These calculated values have been blurred a little, so none is exact

formula & symmetry & system & method & remark & result \\
\hline
HfZrO4 (hafnium zirconium oxide) & Pc & complex formed by substitutional tantalum on the hafnium site and substitutional lanthanum on the hafnium site, ordered arrangement of the alloy atoms & approximate DFT-HSE06 & some electrons of La_Hf–Ta_Hf(-4) may be the host's own; some electrons of Ta_Hf(-3) may be the host's own & binding energy (positive if they attract) (La_Hf(-1) + Ta_Hf(-3) → La_Hf–Ta_Hf(-4)) 0.1 eV \\
InGaZnO4 (indium gallium zinc oxide) & P2/m & complex formed by an indium-site vacancy and substitutional tin on the gallium site, ordered arrangement of the alloy atoms & approximate DFT-HSE06 & Sn_Ga–v_In(-1) can rearrange into a lower defect; Sn_Ga–v_In(-2) can rearrange into a lower defect; Sn_Ga–v_In can rearrange into a lower defect & transition level below conduction band (-1/-2) 2.06 eV \\